Li2ThPt2 (I4/mmm) / ML-DFT-r2SCAN / elastic shear modulus: 27 GPa